Compound & Symmetry & System & Theory & Remark & Result \\
\hline
CaCuIn2 & Cmcm & neutral In vacancy, μ_In at the In-rich limit & ML-DFT (r2SCAN) & - & ΔE_f 1.48 eV \\
Sr2CuBiP & P4/mmm & - & ML-hybrid DFT (HSE06) & - & estimated band-gap energy 0.00 eV \\
amorphous Co-B-Ti (24 at.% B and 8 at.% Ti, balance Co) & - & - & ML-DFT (r2SCAN) & a learned potential made the glass; the modulus is about 15% above a fully relaxed glass's & elastic modulus (E) 190 GPa \\
amorphous Ge22S45Se33 & - & - & ML-r²SCAN+rVV10 & a learned potential made the glass & formation energy -0.14 eV atom⁻¹ \\
In0.25Ga0.75As0.3125Sb0.6875–In0.75Al0.25As0.875P0.125 heterointerface, coherently strained to (001)-oriented AlSb & - & - & ML-HSE06 with spin–orbit coupling & this method failed a lab check & valence band offset ΔE_v (positive if lower in In0.75Al0.25As0.875P0.125) 0.52 eV \\
Sr2BiTaO6 & P31m & - & ML-DFT (r2SCAN) & without LO-TO splitting & top zone-centre optical mode 784 cm-1 \\
CdSe (11-20) [P63mc] on BaZrO3 (100) [Pm-3m], lattice match 3 & - & - & ML-r²SCAN+rVV10 with HSE06 band edges & - & valence band offset ΔE_v (positive if lower in BaZrO3) 1.63 eV \\
Ce (001) deposited on polar orthorhombic hafnia-structured ZrO2 (210) & - & - & ML-r²SCAN+rVV10 & this method failed a lab check & work of separation W_sep 1.75 J m-2 \\